ML estimates:

crystal, symmetry, system, functional, remark, E(+/0) - E_VBM [eV]
As4 Ca5 Sr1, P-3m1, S_As defect, ML-HSE06 hybrid DFT, further charges may be stable, 1.67
O7 Pb1 Ti3, C2/c, O_i defect, ML-r2SCAN with HSE06 band edges, further charges may be stable, 0.74
In3AlSb4, I-42m, Sn on In's site, ML-r2SCAN+rVV10 with HSE06 band edges, further charges may be stable, 0.83
Bi(BF4)3, P63/m, interstitial H, ML-r2SCAN with HSE06 band edges, further charges may be stable, 5.40
Al4 Ga1 P5, Imm2, P_Al defect, ML-r2SCAN+rVV10 with HSE06 band edges, further charges may be stable, 1.53
Ba4 Hf3 O10, I4/mmm, Zr_Hf defect, ML-HSE06 hybrid DFT, further charges may be stable, 0.46
Mg6GeO8, Fm-3m, N on O's site, ML-r2SCAN with HSE06 band edges, further charges may be stable, 1.36
Ba1 F6 Ti1, R-3m, Zr_Ti defect, ML-r2SCAN with HSE06 band edges, further charges may be stable, 1.52
Sr2MgSi2O7, P-421m, Al on Mg's site, ML-r2SCAN with HSE06 band edges, further charges may be stable, 6.04
Ga1 Hg1 N1 O1, Pca2_1, C_N defect, ML-DD-RSH-CAM, further charges may be stable, 0.80
F5 K1 Sn1, Cmce, In_Sn defect, ML-DD-RSH-CAM, further charges may be stable, 3.21
Bi2 O7 Sn2, P4_12_12, Va_O defect, ML-HSE06 hybrid DFT, further charges may be stable, 2.51
Cs7 K1 O1 Rb8 S7, P2_1, Rb_i defect, ML-r2SCAN+rVV10 with HSE06 band edges, further charges may be stable, 2.82
ScVO2(SeO3)2, P21/c, I on O's site, ML-HSE06 hybrid DFT, further charges may be stable, 2.09
Rb2Pt(CN)4, Imma, interstitial Li, ML-r2SCAN with HSE06 band edges, further charges may be stable, 3.06
Al2 Ca1 P4 Zn2, C2/m, La_Zn defect, ML-DD-RSH-CAM, further charges may be stable, 1.12
Ba1 In1 K1 Li1 Na1 Te3, P3m1, P_Na defect, ML-HSE06 hybrid DFT, further charges may be stable, 0.85
PbS, Fm-3m, Pb on S's site, ML-HSE06 hybrid DFT, further charges may be stable, 0.41
La3ScO6, R-3, interstitial O, ML-HSE06 hybrid DFT, further charges may be stable, 0.60
Pd1 S1, P4_2/m, Cl_S defect, ML-HSE06 hybrid DFT, further charges may be stable, 0.79
C1 O3 Zn1, R-3c, Cu_i defect, ML-HSE06 hybrid DFT, further charges may be stable, 4.83
In1 O12 Rh4 Y3, R3, Va_O defect, ML-HSE06 hybrid DFT, further charges may be stable, 0.84
C7H10Ga3ClNO12P3, P-1, Va_P defect, ML-r2SCAN+rVV10 with HSE06 band edges, further charges may be stable, 2.61
Bi1 Ca1 F6 Na1, P3, Va_F defect, ML-HSE06 hybrid DFT, further charges may be stable, 4.87
Ba1 O4 Sr3, Cmmm, Ca_Sr defect, ML-HSE06 hybrid DFT, further charges may be stable, 0.17
H2GaAlS4, I-4, Ga on H's site, ML-HSE06 hybrid DFT, further charges may be stable, 1.36
KSr4SiS4, Pban, K on S's site, ML-r2SCAN with HSE06 band edges, further charges may be stable, 1.16
As3 Ba3 Li1 Na2 S9, Pbcm, La_Ba defect, ML-r2SCAN+rVV10 with HSE06 band edges, further charges may be stable, 2.03
Ba3 F12 Fe2, Pnnm, Va_F defect, ML-HSE06 hybrid DFT, further charges may be stable, 4.34
Ag1 Be3 Ga1 Se5, P6_222, Sr_Ag defect, ML-HSE06 hybrid DFT, further charges may be stable, 2.18
BeSiAs2, I-42d, Nb on Be's site, ML-HSE06 hybrid DFT, further charges may be stable, 0.74
ErPO4, Cmcm, O vacancy, ML-HSE06 hybrid DFT, further charges may be stable; 4f levels left out, 2.40